Estimates from a network trained on simulations for known or invented materials (not calculations)

LaMgAgIn (110) [F4̄3m]; ML-r²SCAN; work function Φ: 3.5 eV